ML estimates for materials that may not exist:

When YMo in Pm3̄m is calculated with ML-r2SCAN, the mass density is 6.81 g/cm^3. When Cu₃Mg(OH)₆F₂ in C2/c is calculated with ML-r2SCAN+U, the mass density is 3.69 g/cm^3. When BaLi3MnAl3 in P212121 is calculated with ML-r2SCAN, the mass density is 2.87 g/cm^3. When La₂CuNbO₆ in P2₁/c is calculated with ML-r2SCAN, the mass density is 6.54 g/cm^3.